ML estimates (not first-principles results).

ML-DFT (r2SCAN) run on ZrO₂ covered by crystalline Ru₃Nb (remark: a learned potential made the glass) finished: work per unit area to separate the interface without relaxation = 2.80 J m⁻²